Compound  Symmetry  Method  ρ × λ (best axis) [×10⁻¹⁶ Ω m²]
Hf₂TaVAg₄Au₄  P4mm  ML-DFT-r2SCAN  16
Co₂CuAuN  P4/mmm  ML-DFT-r2SCAN  16
Y₃TiTe₂  C2/c  ML-r²SCAN+rVV10  43
Al3Rh2Si4  Pnma  ML-DFT-r2SCAN  17
YPd₃Bi  P3̄m1  ML-DFT-r2SCAN  13
Y4AsSe3  Cmmm  ML-r²SCAN+rVV10  16
Fe₃Ge₂La₄  Imma  ML-DFT-r2SCAN  33
Ba₂Y₃Ca  C2/c  ML-DFT-r2SCAN  40
Sc₁₁Ta₄Al₉  P4bm  ML-DFT-r2SCAN  20
Y3O2Se2  C2/m  ML-DFT-r2SCAN  22
Co₅Rh₄Hf  P4/mmm  ML-DFT-r2SCAN  10
ScCuAg  I4mm  ML-DFT-r2SCAN  14
Mg₆PtZn₅  P2/m  ML-DFT-r2SCAN  11
SrBa2Ni7Fe2  P-3m1  ML-DFT-r2SCAN  17
BaCa₃Pt  Cmmm  ML-DFT-r2SCAN  32
CaGa6Au6  Immm  ML-DFT-r2SCAN  13
Y4InFeAg8Ge4  Cmmm  ML-DFT-r2SCAN  24
SrCa₇Mn₇CrO₂₁  P1  ML-r²SCAN+U  63
BaRu₂Ga₉  P6/mmm  ML-DFT-r2SCAN  18
HfFe3Co4  P4/mmm  ML-DFT-r2SCAN  15
SrSc₃Cu₈  P3m1  ML-DFT-r2SCAN  13
Y₃Lu₂Zn₁₀Ge₅N₅  I4̄m2  ML-DFT-r2SCAN  33
U2Ti3Si4  P21/c  ML-DFT-r2SCAN  25
BaCo2Sn2  C2/m  ML-DFT-r2SCAN  26